Calculated results with some random noise added

[approximate r2SCAN] Ni (Fm-3m), Au_Ni bound to a nearest-neighbour Ni vacancy, fcc: migration barrier (in all three dimensions) = 0.99 eV
[approximate HSE06] Al2O3, Cu(i)^+1, θ-phase: migration energy (along [0 1 0]) = 0.56 eV
[approximate r2SCAN] Ir, Cu_Ir–V_Ir complex, fcc: migration barrier (in all three dimensions) = 1.89 eV
[approximate r2SCAN] InGaZnO4, +2 state of Ge_i, ordered crystalline: hopping barrier for long-range diffusion (along [0 1 0]) = 0.86 eV